Estimated by a model fitted to DFT

cubic Fe3O4(111)/cubic Si(111) / ML-estimated r²SCAN+rVV10 (remark: this method failed a lab check: work of separation) / ideal work of separation: 2.4 J/m²
cubic CdTe(110)/cubic CrN(100) / ML-estimated r²SCAN+rVV10 / ideal work of separation: 0.5 J/m²